Estimates for ideal, clean interfaces

ML-estimated r²SCAN+rVV10 predicts that a Bi$_2$Ir$_2$O$_7$(100) (Fd$\bar{3}$m)/WSi$_2$(001) (I4/mmm) junction has an interfacial work of separation of 2.83 J/m².
ML-estimated r²SCAN+rVV10 predicts that a Nb$_3$Se$_4$(11$\bar{2}$0) (P6$_3$/m)/TiSi$_2$(001) (Cmcm) junction has an interfacial work of separation of 1 J/m².
ML-estimated r²SCAN+rVV10 predicts that a TiO(20$\bar{1}$) (C2/m)/YCu$_5$(0001) (P6/mmm) junction has an interfacial work of separation of 2.2 J/m².
ML-estimated r²SCAN+rVV10 gives a ZrSi$_2$(001) (Cmcm)/Al$_4$CO$_4$(010) (Cmc2$_1$) junction (remark: this method failed a lab check: work of separation) an interfacial work of separation of 0.97 J/m².
ML-estimated r²SCAN+rVV10 gives a ZnGa$_2$Se$_4$(100) (I$\bar{4}$)/PbTi$_3$O$_7$(100) (P2$_1$/m) junction an interfacial work of separation of 0.24 J/m².
ML-estimated r²SCAN+rVV10 gives a CaS(100) (Fm$\bar{3}$m)/InP(100) (F$\bar{4}$3m) junction an interfacial work of separation of 0.89 J/m².
ML-estimated r²SCAN+rVV10 predicts that a RuIn$_3$(101) (P4$_2$/mnm)/ZnSnAs$_2$(110) (I$\bar{4}$2d) junction has an interfacial work of separation of 1.57 J/m².
ML-estimated r²SCAN+rVV10 predicts that a Ti$_5$Te$_4$(100) (I4/m)/ZrO$_2$(110) (Pca2$_1$) junction (remark: this method failed a lab check: work of separation) has an interfacial work of separation of 0.82 J/m².
ML-estimated r²SCAN+rVV10 predicts that a V$_2$AlC(0001) (P6$_3$/mmc)/CuInSe$_2$(101) (I$\bar{4}$2d) junction (remark: this method failed a lab check: work of separation) has an interfacial work of separation of 2.88 J/m².
ML-estimated r²SCAN+rVV10 predicts that an YSi$_2$(11$\bar{2}$0) (P6/mmm)/Ho(10$\bar{1}$0) (P6$_3$/mmc) junction has an interfacial work of separation of 2.6 J/m².
ML-estimated r²SCAN+rVV10 predicts that a SrRuO$_3$(010) (Pnma)/TiTc(100) (Pm$\bar{3}$m) junction has an interfacial work of separation of 5.26 J/m².
ML-estimated r²SCAN+rVV10 predicts that a TbMg(110) (Pm$\bar{3}$m)/CrB(111) (Cmcm) junction has an interfacial work of separation of 3.03 J/m².